# Predictions of a model fitted to DFT for possibly hypothetical materials (not simulated directly)

Within ML-r2SCAN+rVV10, Zr–Sr–Sc–O–N glass (22.8 at.% Zr, 16.9 at.% Sr, 2.5 at.% Sc, 40.4 at.% O and 17.3 at.% N) (remark: a learned potential made the glass) is found to have a formation energy of -2.86 eV/atom.